Machine-learning estimates, not calculations

[surrogate r2SCAN+rVV10] NdSe(100)/LuS(100): work of separation (WoS) = 0.83 J/m^2
[surrogate r2SCAN+rVV10] Ir(001)/InTaO4(−111) (wolframite structure) (remark: this method failed a lab check: a work of adhesion's change between two substrates): interfacial cleavage energy = 1.81 J/m^2
[surrogate r2SCAN+rVV10] MoSi2(110)/ZrTe5(010): work of separation (WoS) = 0.9 J/m^2
[surrogate r2SCAN+rVV10] PbS(111)/Bi2Se3O10(100): work of separation (WoS) = 0.29 J/m^2
[surrogate r2SCAN+rVV10] HfRu(110)/Sc3InN(110): work of separation (WoS) = 2.72 J/m^2
[surrogate r2SCAN+rVV10] I41/amd BaCu2O2(001) on I4/mmm Ba2ZrS4(001): work of separation (WoS) = 1.07 J/m^2
[surrogate r2SCAN+rVV10] TiH2(101)/PtCoO2(01-12): work of separation (WoS) = 2.84 J/m^2
[surrogate r2SCAN+rVV10] PrHg(100)/GeSe(001) (remark: this method failed a lab check: work of separation): work of separation (WoS) = 2.66 J/m^2
[surrogate r2SCAN+rVV10] AlInP2(100) [zincblende (110)]/Sr2In2O5(100): work of separation (WoS) = 2.86 J/m^2
[surrogate r2SCAN+rVV10] Fd-3m TiW(111) [bcc (111)] on I41/amd Sn(110): work of separation (WoS) = 3.17 J/m^2
[surrogate r2SCAN+rVV10] Pm-3m ErMg(110) on Im-3m Na(111): work of separation (WoS) = 0.86 J/m^2
[surrogate r2SCAN+rVV10] VNi3(001)/FeP2(101) (remark: this method failed a lab check: work of separation): work of separation (WoS) = 4.8 J/m^2
[surrogate r2SCAN+rVV10] Sm(0001)/CaIr2P2(10-10) (remark: this method failed a lab check: work of separation): work of separation (WoS) = 2.78 J/m^2
[surrogate r2SCAN+rVV10] Al(111)/CdSiAs2(110) (remark: this method failed a lab check: work of separation): work of separation (WoS) = 0.95 J/m^2
[surrogate r2SCAN+rVV10] Cu3Al(100)/trigonal La2O3(0001) (remark: this method failed a lab check: work of separation): work of separation (WoS) = 1.07 J/m^2
[surrogate r2SCAN+rVV10] ScRh3(111)/NbPd3(112): work of separation (WoS) = 4.68 J/m^2
[surrogate r2SCAN+rVV10] P213 PtAl(111) on P-3m1 La2O3(0001) (remark: this method failed a lab check: work of separation): work of separation (WoS) = 1.68 J/m^2
[surrogate r2SCAN+rVV10] I41md NbP(101) on Pnma ZrPtGe(001): work of separation (WoS) = 3.3 J/m^2
[surrogate r2SCAN+rVV10] TiTc(100)/Hf2S(0001): work of separation (WoS) = 5.57 J/m^2
[surrogate r2SCAN+rVV10] R-3m PtCoO2(0001) on Pm-3n V3Ge(100): work of separation (WoS) = 6.08 J/m^2
[surrogate r2SCAN+rVV10] R-3m RbLaO2(0001) on Fdd2 Ba3P4(100): work of separation (WoS) = 0.2 J/m^2
[surrogate r2SCAN+rVV10] P6/mmm ThIr5(10-10) on Fm-3m Au(111): work of separation (WoS) = 3.16 J/m^2
[surrogate r2SCAN+rVV10] Pm-3m Cu3Au(110) on Cmcm ZrSi(111): work of separation (WoS) = 2.77 J/m^2
[surrogate r2SCAN+rVV10] P42/mnm MnF2(110) on Fm-3m SrS(100): work of separation (WoS) = 0.71 J/m^2
[surrogate r2SCAN+rVV10] Sn(100)/C-terminated Ti3AlC(001) (antiperovskite structure) (remark: this method has passed no lab check, and failed one on pairs that react): interfacial cleavage energy = 2.14 J/m^2
[surrogate r2SCAN+rVV10] Ag(111)/YNbO4(010) (remark: this method failed a lab check: work of separation): work of separation (WoS) = 0.51 J/m^2
[surrogate r2SCAN+rVV10] Ni2In3(10-10)/YbHg(110): work of separation (WoS) = 2.33 J/m^2
[surrogate r2SCAN+rVV10] ZnPdF6(0001)/PbS(111): work of separation (WoS) = 1.2 J/m^2
[surrogate r2SCAN+rVV10] WP2(010)/Ca2SnO4(101) (remark: this method failed a lab check: work of separation): work of separation (WoS) = 1.05 J/m^2
[surrogate r2SCAN+rVV10] Al(001)/CdF2(110) (fluorite structure) (remark: this method failed a lab check: a work of adhesion's change between two substrates): interfacial cleavage energy = 1.25 J/m^2
[surrogate r2SCAN+rVV10] Cu(100)/In2Ge2O7(110) (remark: this method failed a lab check: work of separation): work of separation (WoS) = 1.51 J/m^2
[surrogate r2SCAN+rVV10] P6/mmm NbB2(10-11) on P63/mmc Ti2InN(0001): work of separation (WoS) = 4.49 J/m^2